ML-r2SCAN+rVV10 with HSE06 band edges gives the interface between Al(001) and rock salt-type BaO(110) an electron barrier of 0.09 eV.
ML-r2SCAN+rVV10 with HSE06 band edges gives the interface between Zr(0001) and rutile-type SnO$_{2}$(101) an electron barrier of -0.23 eV.